Estimates, from a fitted model

# ML-estimated volume per atom [Å³]; ML-estimated temperature of fusion [K]; ML-estimated thermal expansion coefficient α [10⁻⁶ K⁻¹]; ML-estimated Young's modulus [GPa]; ML-estimated bulk modulus [GPa]
AgH10C4IN2: 11.4 446 27.8 16 13.2
Tb2B8PbO16: 10.5 1413 9.8 150 118
Na2ErGaSe4: 25 1204 18.2 46 37.7
K2SrVAs2O9: 15.1 1325 16.1 74 53
KH2C3ClO3: 13.1 500 31.0 20 14.6
RbGaAs2O7: 14.3 1244 10.0 90 62
In4Pt (P4/nbm): 23 783 16.7 77 69
Nd3Mg2Sb3Se14: 26 1156 14.2 55 44.7
CaCoGeIO5: 14.4 1477 13.2 90 74
Sm2H3Br9: 27 519 28.3 20 16.8
Nb7N4: 12.9 2519 6.6 340 268
Ba8B3Cd3S18: 26 1334 14.9 47 38.5
Rb3Ga2F9 (P63cm): 15.9 939 26.4 43 31.3
Cu4SnP10: 17.9 1075 9.1 120 75
NbCaH6O3Br6: 18.8 524 26.5 22 14.9
LiH8C4BrO2: 9.9 420 28.0 21 14.1
GdNi5B4: 10.5 1698 10.2 240 195
Na2Pb2O3: 17.7 1034 20.2 46 33.8
SeTeO7Cu: 13.8 894 12.0 57 33.0
Cd3Te2P2: 28 1032 9.4 47 42.4
Gd2GeSb2: 27 1628 12.0 90 66
BeZr10P3: 19.2 2094 9.1 190 126
KTa3Se2O12: 14.9 1360 10.0 90 62
Sb3B7O18: 10.8 1099 13.8 160 83
K2CdAs2O7: 15.2 1210 17.3 65 52
Sn2H3C0.9Pd0.1PO3Cl2: 16.3 588 20.0 26 19.3
B2Sr4SO10 (P21/c): 13.8 1686 14.7 80 75
K9Y3Ti12O32F2: 12.8 1651 12.4 170 121
MgSc2Ge2 (P4/mbm): 19.5 1818 13.3 150 83
ZrRh2O4F2: 11.3 1643 7.6 170 162
C7H5Cl5OMo: 15.4 497 25.4 15 10.9
Cs2SeS4: 33 605 33.2 17 12.6